All values below are estimates from a machine-learned model of what the named method would give, not calculations or measurements. Some random noise has been added.

Estimated interfacial work of separation (both surfaces relaxed, impurity retained by the one that binds it more strongly) for the Cu(001)/Pd2Si(11-21) junction incorporating F at a dose of 8.5e14 cm^-2 (remark: not checked against measurements) (surrogate r2SCAN): about 0.60 J/m2.
For an overlayer of CuZn(110) on Ni2Si(210) with B at a dose of 7.3e14 cm^-2 at the buried interface (remark: not checked against measurements), the interfacial work of separation at the surrogate r2SCAN level of theory is 2.16 J/m2.
Surrogate HSE06 puts the binding energy E_b for neutral pair from neutral constituents (positive = bound) for a defect pair of a Fe atom occupying a Si lattice site and a Se atom occupying a Si lattice site in zinc-blende Si0.5Ge0.5 (alloy with ordered site occupancy) at 1.8 eV.
[surrogate r2SCAN] The energy of segregation (dopant at the optimal interface site minus dopant in the semiconductor) for F at an interstitial site at the junction of Ta (bcc) and Si(110) (remark: an idealized interface) is -1.2 eV.
Modelling the Si–Pt complex (Si_{Ce}–Ptᵢ) in ceria (CeO₂) (Fm-3m) with surrogate HSE06, one finds that the E_b (neutral defects, energy released on pairing) is 4.1 eV.
Going by surrogate r2SCAN, the relaxed work of separation (cost per unit area of detaching the film, with the impurity on the more favourable face) for Cu(001) bonded to α-cristobalite-type SiO2(101) with H at 1/3 monolayer coverage in between (remark: not checked against measurements) should be about 0.1 J/m2.
In the surrogate r2SCAN description of a single H interstitial located at the Si(110)/Ni3Ge boundary (remark: an idealized interface), the interfacial segregation energy is -1.2 eV.
For the Cu(111)/Nb-terminated NbB2(0001) interface after the addition of 13.4 atoms of O per square nanometre (remark: not checked against measurements), the relaxed work of separation (impurity left on the energetically preferred surface) at the surrogate r2SCAN level of theory is 0.8 J/m2.
Density functional theory with surrogate r²SCAN+rVV10 puts the relaxed work of adhesion for Sn(100) in contact with Ni2B(101) across an interface containing Mg at a coverage of 1/4 ML (remark: this method has passed no lab check, and failed one on pairs that react) at 2.07 J/m2.
For Ni at an interstitial site trapped by a complex of one vacancy and two Ga on adjoining lattice sites in diamond-cubic Ge (Fd-3m) (remark: all defects neutral), the interstitial-to-cluster binding energy expected from surrogate HSE06 is 3.10 eV.
The predicted work of separation for the Pt(001)/RuO2(110) interface with Cl at 0.15 monolayer coverage (remark: not checked against measurements), using surrogate r2SCAN, is 0.6 J/m2.
Note on one S atom in place of a host Si atom at the interface between ZrSi2 and SiGe(001) (remark: an idealized interface): segregation energy (final minus initial energy as the dopant leaves the semiconductor interior for the best interface site) with surrogate r2SCAN is -2.6 eV.
As for Bi(0001) bonded to ZrSiO4(101) with a sheet density of 1.1e15 C atoms per cm² in between (remark: not checked against measurements), the work of separation with surrogate r2SCAN comes out at 0.4 J/m2.
Method: surrogate HSE06; property: E_bind (positive = bound) for neutral pair from neutral constituents; structure: Ca on Ga's site next to Cl on As's site in CuAu-I ordered InGaAs2 (P-4m2, an ordered alloy); value: 1.74 eV.
In the surrogate r2SCAN description of one Te atom in place of a host Ge atom at the plane of contact between Mo3Si and Ge(110) (remark: an idealized interface), the minimum segregation energy (interface minus semiconductor interior, at the most favourable site) is -2.85 eV.
